Rough figures, taken from calculations and perturbed at random.

Method: approximate HSE06; property: highest saddle-point energy for solute jumps; structure: In migration by the vacancy mechanism in GaN (P63mc, wurtzite, on Ga's site, paired with a vacancy of Ga, charge -3); value: about 0.85 eV.
Here the highest saddle-point energy for solute jumps for P-vacancy-assisted migration of P-site As in gallium phosphide (GaP) (q=+1) is given by approximate HSE06 as 2.52 eV.
Property: highest saddle-point energy for solute jumps; system: Ni-vacancy-assisted migration of Ni-site Ga in nickel (Ni); approximate r2SCAN value: 1.04 eV.
For Ge migration by the vacancy mechanism in Ta (Im-3m, bcc, on Ta's site, paired with a vacancy of Ta), the highest saddle-point energy for solute jumps expected from approximate r2SCAN is about 0.70 eV.
For the highest saddle-point energy for solute jumps for O-vacancy-assisted migration of O-site C in wurtzite beryllium oxide (P63mc, no. 186, q=-2) (remark: At the highest saddle the closed shell isn't the lowest electronic state), the approximate HSE06 value is about 4.58 eV.
